Estimated by a model fitted to DFT

compound & space group & system & functional & migration barrier [eV] \\
\hline
zircon-type ZrSiO$_4$ & - & Va$_{O}$-mediated C$_{O}$ diffusion, neutral & estimated DFT (r2SCAN) & 2.18 \\
BN & F-43m & Ge migration by the vacancy mechanism, zinc-blende, on B's site, paired with a vacancy of B, charge -2 & ML-predicted DFT (r2SCAN) & 3.63 \\
Si3N4 & P63/m & I migration by the interstitial mechanism, β-phase, charge +1 & estimated DFT (r2SCAN) & 0.37 \\
GeO2 & P42/mnm & S migration by the vacancy mechanism, rutile, on O's site, paired with a vacancy of O, charge 0 & ML-estimated hybrid DFT (HSE06) & 3.89 \\
InP & F-43m & vanadium migration by the interstitial mechanism, zinc-blende, charge +3 & ML-predicted DFT (r2SCAN) & 1.38 \\
TiN & Fm-3m & P migration by the vacancy mechanism, rock-salt, on N's site, paired with a vacancy of N & ML-estimated DFT (r2SCAN) & 3.82 \\
LaAlO3 & R-3c & Ga migration by the interstitial mechanism, rhombohedral, charge +1 & ML-DFT (r2SCAN) & 1.08 \\
hexagonal lanthanum oxide & - & Va$_{O}$-mediated Cl$_{O}$ diffusion, +1 charge state & surrogate DFT (r2SCAN) & 2.5 \\
fcc silver & - & Va$_{Ag}$-mediated Pt$_{Ag}$ diffusion & estimated DFT (r2SCAN) & 0.88 \\
ZnTe & F-43m & Be migration by the interstitial mechanism, zinc-blende, charge 0 & surrogate DFT (r2SCAN) & 0.65 \\
TaN & P-6m2 & Ge migration by the vacancy mechanism, WC-type, on N's site, paired with a vacancy of N & estimated DFT (r2SCAN) & 5.27 \\
ordered ferroelectric HZO & - & interstitial Cd diffusion, +2 charge state & estimated hybrid DFT (HSE06) & 1.66 \\
fluorite-type calcium fluoride & - & interstitial Br diffusion, +1 charge state & estimated DFT (r2SCAN) & 1.11 \\
rhombohedral yttrium oxyfluoride & - & interstitial As diffusion, +3 charge state & estimated hybrid DFT (HSE06) & 1.83 \\
ordered zinc blende SiGe & - & interstitial Ni diffusion, +1 charge state & ML-predicted DFT (r2SCAN) & 0.31 \\
4H-silicon carbide & - & Va$_{Si}$-mediated I$_{Si}$ diffusion, neutral & estimated hybrid DFT (HSE06) & 5.5 \\
zinc blende boron arsenide & - & interstitial Pt diffusion, neutral & estimated DFT (r2SCAN) & 1.18 \\
rhombohedral lithium tantalate & - & interstitial N diffusion, -1 charge state & ML-estimated DFT (r2SCAN) & 0.93 \\
anatase titanium dioxide & - & Va$_{Ti}$-mediated Zn$_{Ti}$ diffusion, -4 charge state & ML-hybrid DFT (HSE06) & 2.33 \\
orthorhombic disilicon dinitride oxide & - & interstitial Sn diffusion, +2 charge state & estimated hybrid DFT (HSE06) & 0.91 \\
bulk 2H-tungsten diselenide & - & interstitial I diffusion, -1 charge state & estimated hybrid DFT (HSE06) & 1.3 \\
Sc2O3 & Ia-3 & W migration by the interstitial mechanism, bixbyite, charge +3 & ML-DFT (r2SCAN) & 2.35 \\
fluorite-type cobalt disilicide & - & Va$_{Si}$-mediated W$_{Si}$ diffusion & ML-estimated DFT (r2SCAN) & 2.48 \\
wurtzite gallium nitride & - & Va$_{N}$-mediated Cl$_{N}$ diffusion, +1 charge state & ML-DFT (r2SCAN) & 4.35 \\